Machine-learning estimates, not calculations

| formula | symmetry | system | theory | result |
|---|---|---|---|---|
| wurtzite GaN | P63mc | Cu_i defect and the N interstitial side by side | ML-estimated HSE06 | charge-conserving binding energy for Cu_i(+1) + N_i(0) → Cu_i–N_i(+1) 0.84 eV |
| 3C-SiC | - | Na_i defect and In at a site normally held by C on neighbouring sites | ML-predicted HSE06 | binding energy for In_C(+1) + Na_i(+1) → In_C–Na_i(+2) 0.17 eV |
| monoclinic HfO2 | - | substitutional N on the O sublattice paired with interstitial K | estimated HSE06 | association energy for N_O(+1) + K_i(+1) → N_O–K_i(+2) 0.07 eV |